Predictions of a model fitted to DFT:

* K2O2 (P-62m, #189): ML-DFT (r2SCAN) vibrational Helmholtz free energy at 50 K 42.6 meV/atom
* Eu2YTaS3O3 (P21): ML-DFT (r2SCAN) vibrational Helmholtz free energy at 50 K 44.0 meV/atom
* SrCaTi2Si2O10 (P21, #4): ML-DFT (r2SCAN) vibrational Helmholtz free energy at 50 K 80.1 meV/atom
* Ag2CdSiTe2Se2 (Fmm2): ML-r2SCAN+rVV10 vibrational Helmholtz free energy at 50 K 22.7 meV/atom
* RbCu2S3 (Cmcm, #63): ML-DFT (r2SCAN) vibrational Helmholtz free energy at 50 K 32.4 meV/atom
* Zr3Zn2P4 (C2/m, #12): ML-DFT (r2SCAN) vibrational Helmholtz free energy at 50 K 39.6 meV/atom
* RbSn4(PO4)3 (R3c, #161): ML-DFT (r2SCAN) vibrational Helmholtz free energy at 50 K 76.4 meV/atom
* SrInH5 (Pnma, #62): ML-DFT (r2SCAN) vibrational Helmholtz free energy at 50 K 132.9 meV/atom